# Predictions of a model fitted to DFT for materials that may not exist

formula & symmetry & case & functional & migration energy ΔEm [eV] \\
\hline
RbKNpO₄ & I4mm, no. 107 & O diffusion via vacancies, ion charge: -2, path: the easiest & ML-HSE06 on a learned potential's paths & 0.62 \\
Zn₅Ga₂N₃ & R-3m, no. 166 & Zn diffusion via vacancies, path: the easiest & ML-r²SCAN on a learned potential's paths & 0.54 \\
C₃H₅LiO₄ & P2₁/c, no. 14 & H diffusion via vacancies, ion charge: 2, path: the easiest & ML-r²SCAN on a learned potential's paths & 0.57 \\
IrAu & R-3m, no. 166 & Ir diffusion via vacancies, path: the easiest & ML-r²SCAN on a learned potential's paths & 2.00 \\
MgPt₂O₅ & Cmcm, no. 63 & migration of the Mg interstitial, ion charge: 2, path: the easiest & ML-HSE06 on a learned potential's paths & 0.98 \\
Ge₃O & R-3c, no. 167 & migration of the O interstitial, path: the easiest & ML-r²SCAN on a learned potential's paths & 0.69 \\
SrCa₂RuH₈ & P-3m1, no. 164 & migration of the Ru interstitial, path: the easiest & ML-HSE06 on a learned potential's paths & 1.24 \\
Ca₄GaAs₃PPt₃ & Cm, no. 8 & Ca diffusion via vacancies, path: the easiest & ML-r²SCAN+rVV10 on a learned potential's paths & 1.43 \\
Sc3Co5B2 & P4/mbm & B migration by the interstitial mechanism, path: the easiest & ML-r²SCAN on a learned potential's paths & 1.40 \\
Na4US5 & I4/m & S migration by the vacancy mechanism, charge: -2, path: the easiest & ML-r²SCAN+rVV10 on a learned potential's paths & 0.87 \\
PaNb₈V₇C₈Se₁₆ & P3m1, no. 156 & Se diffusion via vacancies, path: the easiest & ML-r²SCAN on a learned potential's paths & 1.98 \\
MgTe (magnesium telluride) & P6₃mc, no. 186 & migration of the Mg interstitial, ion charge: 2, path: the easiest & ML-r²SCAN+rVV10 on a learned potential's paths & 0.56 \\
YAl3N4 & Pm-3m & Y migration by the interstitial mechanism, charge: 3, path: the easiest & ML-r²SCAN on a learned potential's paths & 1.14 \\
AgSe2 & Pa-3 & Ag migration by the vacancy mechanism, path: the easiest & ML-r²SCAN on a learned potential's paths & 0.67 \\
Tl₂MoSe₄ & Pnma, no. 62 & migration of the Tl interstitial, ion charge: 1, path: the easiest & ML-HSE06 on a learned potential's paths & 0.20 \\
Ba₂PuO₃N & Immm, no. 71 & N diffusion via vacancies, ion charge: 1, path: the easiest & ML-r²SCAN on a learned potential's paths & 1.68 \\
Na₄MgWO₆ & P-1, no. 2 & migration of the Mg interstitial, ion charge: 2, path: the easiest & ML-HSE06 on a learned potential's paths & 0.68 \\
ordered Cd₀.₅Zn₀.₅S & R3m, no. 160 & migration of the Zn interstitial, ion charge: 3, path: the easiest & ML-r²SCAN+rVV10 on a learned potential's paths & 0.76 \\
AgMo & Pmma & Ag migration by the vacancy mechanism, path: the easiest & ML-r²SCAN on a learned potential's paths & 0.42 \\
YAlO₃ (yttrium orthoaluminate) & Pm-3m, no. 221 & migration of the Y interstitial, ion charge: 3, path: the easiest & ML-r²SCAN on a learned potential's paths & 1.69 \\
Cd₂Pt₂O₇ & Fd-3m, no. 227 & O diffusion via vacancies, ion charge: -2, path: the easiest & ML-r²SCAN+U on a learned potential's paths & 1.40 \\
AlGe₂Si₂As & Imm2, no. 44 & migration of the Si interstitial, ion charge: 3, path: the easiest & ML-HSE06 on a learned potential's paths & 0.63 \\
C₁₅H₁₄ClN₃O₅ & P-1, no. 2 & Cl diffusion via vacancies, ion charge: 2, path: the easiest & ML-HSE06 on a learned potential's paths & 1.07 \\
BaY3Se4 & P63/mmc & Ba migration by the interstitial mechanism, path: the easiest & ML-r²SCAN+rVV10 on a learned potential's paths & 0.56 \\
SrY2O4 & Fd-3m & Sr migration by the vacancy mechanism, charge: 2, path: the easiest & ML-HSE06 on a learned potential's paths & 1.24 \\
Gd₃Lu₅O₁₂ & Ia-3d, no. 230 & O diffusion via vacancies, ion charge: -2, path: the easiest & ML-r²SCAN on a learned potential's paths & 0.55 \\
LiBeAl₂Sb₃ & P6₃, no. 173 & Li diffusion via vacancies, ion charge: 2, path: the easiest & ML-r²SCAN on a learned potential's paths & 1.00 \\
K₂Ho₂B₂TeO₁₀ & P2₁/c, no. 14 & K diffusion via vacancies, ion charge: 1, path: the easiest & ML-HSE06 on a learned potential's paths & 0.71 \\
KBiTeS & F-43m, no. 216 & Te diffusion via vacancies, ion charge: 2, path: the easiest & ML-HSE06 on a learned potential's paths & 1.03 \\
MgCo₆Ge₆ & P6/mmm, no. 191 & Co diffusion via vacancies, path: the easiest & ML-r²SCAN on a learned potential's paths & 1.54 \\
KNa₂PO₄ & P-42₁c, no. 114 & K diffusion via vacancies, ion charge: 2, path: the easiest & ML-HSE06 on a learned potential's paths & 0.53 \\
PtSnO₄ & P2₁2₁2, no. 18 & Sn diffusion via vacancies, ion charge: 3, path: the easiest & ML-r²SCAN on a learned potential's paths & 2.23 \\